A fitted model's guesses for materials that may not exist.

ML-r²SCAN+rVV10 predicts that monoclinic Bi₃Cs₁₄I₈Sr₁₁ (P2₁/m, no. 11) has an interband ε2 (3 eV) of 2.14.
ML-r²SCAN predicts that Sr8Ni4Ag3Au3N3 (R3m) has a wavelength (dip in reflectance) of 561 nm.